(001)-oriented Ga1 Ti2 V1 surface (space group Cmcm) by ML-PBEsol → work function Φ 4.5 eV
Bi1 Ca2 Nb1 O6 (space group C2/m) by ML-HSE06 → estimated band gap 3.1 eV
ErZn12/CdTe(001) contact by ML-r2SCAN with HSE06 band edges (remark: this method failed a lab check; 4f levels left out) → n-type Schottky barrier height 0.2 eV
Au(001)/Li3PO4(010) (lithiophosphate type) by ML-r2SCAN+rVV10 with HSE06 band edges → n-type Schottky barrier height 5.0 eV